# Surrogate-model predictions for materials that may not exist (not simulated directly)

Formula	Symmetry	Method	Electronic polarizability αe [Å³ per formula unit]
cubic SiSnF6	Fm-3m	ML-DFT-HSE06	9.1
cubic BaMgAgBi	F-43m	ML-DFT-HSE06	25.6
triclinic C6H12MoO14P2	P1	ML-r2SCAN+U+rVV10 and HSE06	27.8
hexagonal Sr5As3H	P63/mcm	ML-DFT-HSE06	39.5
orthorhombic BaLa2Cr2SnO9	Cmmm	ML-r2SCAN+U and HSE06	24.6
triclinic CsHIF7	P-1	ML-DFT-r2SCAN	11.6
cubic Sn(SeO3)2	Pa-3	ML-DFT-HSE06	13.5
monoclinic Ca3In2P4	C2/c	ML-r2SCAN and r2SCAN+rVV10	36.9
orthorhombic YAuO3	Pbcm	ML-DFT-r2SCAN	9.5
orthorhombic CaNd2O4	Pnma	ML-DFT-HSE06	12.7
Sr2Nb2O7	C2/m	ML-DFT-r2SCAN	19.8
AgTiVO5	P212121	ML-DFT-r2SCAN	14.5
triclinic V3Ag2AsO11	P1	ML-DFT-HSE06	28.1
trigonal SrMg2P2	P-3m1	ML-DFT-HSE06	17.8
orthorhombic GaOCl	Pmmn	ML-DFT-HSE06	5.02
triclinic Ti2In2GeO8	P-1	ML-DFT-HSE06	21.4